hexagonal YSi₂(11-20) deposited on tetragonal Ba₂ZrO₄(001) was studied in ML-r2SCAN+rVV10 (remark: this method failed a lab check), where its work of separation (WoS) equals 1.0 J/m^2. rhombohedral RbLaO₂(0001) deposited on cubic SrN₂O₆(111) was studied in ML-r2SCAN+rVV10 (remark: this method failed a lab check), where its work of separation (WoS) equals 0.3 J/m^2. Within ML-r2SCAN+rVV10, P63mc CuI(11-20) on I4mm Pb2ZrTiO6(110) [perovskite (100)] (remark: this method failed a lab check) is found to have a work of separation (WoS) of 0.5 J/m^2. Within ML-r2SCAN+rVV10, cubic RbAu(110) deposited on hexagonal SrAg₅(0001) (remark: this method failed a lab check) is found to have a work of separation (WoS) of 1.1 J/m^2.